Surrogate-model predictions for known or invented materials (not calculations).

ML-r2SCAN shifted to the HSE06 gap gives Cd3(AlO3)2 (P-42_1m, tetragonal) an Abbe value of 18.5.
ML-r2SCAN shifted to the HSE06 gap predicts that KRaFeO3 (Cmcm, orthorhombic) has an Abbe value of 24.3.
ML-r2SCAN+rVV10 shifted to the HSE06 gap gives C14H18Cl2N2Pd (P-1, triclinic) an Abbe value of 27.9.
ML-r2SCAN shifted to the HSE06 gap gives KIrInH6 (P312, trigonal) an Abbe value of 10.9.
ML-r2SCAN shifted to the HSE06 gap gives LaLuO2S (P4mm, tetragonal) an Abbe value of 27.4.
ML-r2SCAN+rVV10 shifted to the HSE06 gap predicts that Cs2Rb2In2Sn2S9 (P1, triclinic) has an Abbe value of 16.4.
ML-r2SCAN+U shifted to the HSE06 gap predicts that Ti3Fe4Si3Sn6O24 (Ia-3d, cubic) has an Abbe value of 10.6.
ML-r2SCAN+rVV10 shifted to the HSE06 gap gives KSnCl3 (R3c) an Abbe value of 17.2.
ML-r2SCAN+rVV10 shifted to the HSE06 gap gives NpOCl (P4/nmm, tetragonal) an Abbe value of 15.9.
ML-r2SCAN shifted to the HSE06 gap gives MgAl2CdSe2S3 (P1, triclinic) an Abbe value of 18.7.
ML-r2SCAN shifted to the HSE06 gap predicts that Na2Sc(CO3)(AsO4) (P2_1/m, monoclinic) has an Abbe value of 53.5.
ML-r2SCAN+rVV10 shifted to the HSE06 gap gives C10Zn8ClMnN3O2 (P-1, triclinic) an Abbe value of 16.3.
ML-r2SCAN shifted to the HSE06 gap predicts that Tl4GeS3(NH2)2 (P2_1/c, monoclinic) has an Abbe value of 7.5.
ML-r2SCAN shifted to the HSE06 gap predicts that Ba3Al2GaBi3O12 (Cmcm, orthorhombic) has an Abbe value of 24.5.
ML-r2SCAN shifted to the HSE06 gap gives Ba2MgCuMoO7 (Cccm) an Abbe value of 14.7.
ML-r2SCAN shifted to the HSE06 gap gives Ra2ScTaO6 (Cm, monoclinic) an Abbe value of 34.7.
ML-r2SCAN+rVV10 shifted to the HSE06 gap predicts that MgInNpF6 (P-31c) has an Abbe value of 35.4.
ML-r2SCAN shifted to the HSE06 gap predicts that Gd11Hf2Tl5Zn4O32 (C2, monoclinic) has an Abbe value of 18.9.
ML-r2SCAN shifted to the HSE06 gap predicts that TiOSe (P2_13, cubic) has an Abbe value of 6.02.
ML-r2SCAN shifted to the HSE06 gap predicts that TmOI (P4/nmm) has an Abbe value of 26.7.
ML-r2SCAN shifted to the HSE06 gap gives Rb2PF7 (P3, trigonal) an Abbe value of 117.
ML-r2SCAN shifted to the HSE06 gap predicts that Ac2Zr2O7 (Fd-3m, cubic) has an Abbe value of 40.9.
ML-r2SCAN shifted to the HSE06 gap predicts that K3Na6Mg6Au2F23 (P312) has an Abbe value of 58.1.
ML-r2SCAN shifted to the HSE06 gap predicts that LiCaBeH8 (I-4, tetragonal) has an Abbe value of 11.4.